Values estimated by a neural network (not calculations):

[ML-r²SCAN with HSE06 band edges] TaCo2Ga/GaN (0001) Schottky contact (remark: this method failed a lab check): Φ_Bn = 0.7 eV
[ML-r²SCAN with HSE06 band edges] TiRh3/ZnTe (001) Schottky contact (remark: this method failed a lab check): Φ_Bn = 1.4 eV
[ML-r²SCAN with HSE06 band edges] PtIn2/diamond (100) Schottky contact (remark: this method failed a lab check): Φ_Bn = 4.5 eV
[ML-r²SCAN with HSE06 band edges] Y2In/CdZnTe2 (001) Schottky contact (remark: this method failed a lab check): Φ_Bn = 0.2 eV
[ML-r²SCAN with HSE06 band edges] Mg2Au/Ge (110) Schottky contact (remark: this method failed a lab check): Φ_Bn = 0.6 eV
[ML-r²SCAN with HSE06 band edges] NbB on AlGaSb2(110) (remark: this method failed a lab check): Φ_Bn = 0.4 eV
[ML-r²SCAN with HSE06 band edges] ScPd/CdSe (000-1) Schottky contact (remark: this method failed a lab check): Φ_Bn = -0.1 eV
[ML-r²SCAN with HSE06 band edges] HfB2/InGaP2 (001) Schottky contact (remark: this method failed a lab check): Φ_Bn = 0.7 eV